Surrogate-model predictions

| compound | method | remark | work of separation W_sep [J/m^2] |
|---|---|---|---|
| osmium(10-10) (P63/mmc)/copper gallium sulfide (101) (I-42d) | ML-estimated r2SCAN+rVV10 | this method failed a lab check: work of separation | 2.16 |
| Pm-3m RuAl(110) on Pm-3n Nb3Pt(110) | ML-estimated r2SCAN+rVV10 | - | 4.71 |
| molybdenum dioxide (10-1) (P21/c)/potassium hexafluorosilicate (111) (Fm-3m) | ML-estimated r2SCAN+rVV10 | this method failed a lab check: work of separation | 0.29 |
| sodium(100) (Im-3m)/lanthanum oxyselenide (0001) (P-3m1) | ML-estimated r2SCAN+rVV10 | this method failed a lab check: work of separation | 0.34 |